Estimates, from a fitted model

# ML-estimated lattice constant a [angstroms]; ML-estimated bulk modulus [GPa]; ML-estimated thermal conductivity [W/(m K)]; ML-estimated thermal expansion coefficient [10⁻⁶/K]; ML-estimated enthalpy of formation ΔH_f [eV per atom]
CaFeNi$_{2}$ [Fm$\bar{3}$m]: 6.27, 90, 28.4, 14.1, -0.10
Y$_{4}$MgOs [F$\bar{4}$3m]: 13.8, 65, 1.20, 11.3, -0.23
As1 Co4 Sm1 [P6/mmm, hexagonal]: 5.26, 140, 11.8, 12.4, -0.44
NbSSnC [P-3m1]: 3.27, 110, 17.5, 9.9, -0.57
Ce4ZnIr [F-43m]: 13.3, 51, 0.87, 13.2, -0.45
DyO$_{3}$ [Fm$\bar{3}$m]: 5.60, 130, 3.76, 13.8, -2.4
BaCuSb [P6$_{3}$/mmc]: 4.61, 49, 2.55, 15.4, -0.76
Y$_{2}$NbGaS$_{7}$ [Fd$\bar{3}$m]: 10.4, 67, 0.96, 11.2, -1.6
La4Be33Pt16 [I-43d]: 8.7, 160, 17.8, 10.3, -0.63
Ge$_{0.9}$Si$_{0.1}$O$_{2}$ [P3$_{1}$21]: 5.34, 48, 6.3, 9.0, -2.0
Hf$_{2}$TaC$_{3}$ [Fm$\bar{3}$m]: 4.21, 280, 31.2, 7.3, -1.0
K2AgAuCl6 [I4/mmm]: 7.4, 19, 0.72, 34.1, -1.2
RbSrSb [P$\bar{6}$2m]: 8.5, 23, 0.99, 21.3, -0.9
Er4PdRu [F-43m]: 10.9, 78, 3.08, 12.0, -0.55
PmP [Fm$\bar{3}$m]: 5.77, 90, 6.2, 9.8, -1.7
BaAsPt [P2$_{1}$3]: 6.06, 90, 1.45, 12.9, -1.1
Ti$_{4}$CrAg$_{5}$ [Fm$\bar{3}$m]: 3.42, 120, 23.7, 13.6, -0.02
Ce$_{5}$B$_{3}$ [I4/mcm]: 7.4, 52, 9.7, 7.5, -0.34
GdZnP [P6$_{3}$/mmc]: 4.07, 80, 4.81, 12.9, -1.1
Sm$_{3}$InFeS$_{7}$ [P6$_{3}$]: 10.2, 64, 1.07, 10.6, -1.7
Ce2.94Sr0.06Te4 [I-43d]: 10.3, 54, 0.80, 15.1, -1.7
Bi4Ge0.5Si2.5O12 [I-43d]: 10.9, 70, 2.44, 7.0, -2.1
Lu$_{0.11}$Y$_{0.89}$VO$_{4}$ [I4$_{1}$/amd]: 7.2, 130, 8.7, 4.7, -3.2
Cs2Be3Fe2F12 [P213]: 8.7, 38, 1.41, 17.4, -3.1
Li$_{0.245}$CoCu$_{0.105}$O$_{2}$ [R$\bar{3}$m]: 6.4, 130, 5.2, 12.3, -1.3
Al$_{3}$Sc$_{0.07}$Hf$_{0.93}$ [Pm$\bar{3}$m]: 3.99, 100, 44.6, 13.1, -0.40
Re$_{0.67}$Si$_{2}$Mo$_{0.33}$ [P6$_{3}$/mmc]: 3.50, 220, 28.4, 8.0, -0.37
ZrPtCl [P$\bar{6}$2c]: 6.4, 100, 1.93, 12.4, -1.4
K$_{2}$Zn$_{2}$Te$_{3}$O$_{9}$ [P6$_{3}$/m]: 8.2, 32, 1.22, 21.0, -1.5
Sc(AlGe)$_{6}$ [P6/mmm]: 6.5, 79, 18.1, 13.2, -0.22
Ti$_{0.64}$V$_{0.36}$S [P6$_{3}$/mmc]: 3.46, 120, 4.96, 12.2, -1.4
CNb$_{2}$Pb [P6$_{3}$/mmc]: 3.29, 170, 25.0, 8.7, -0.39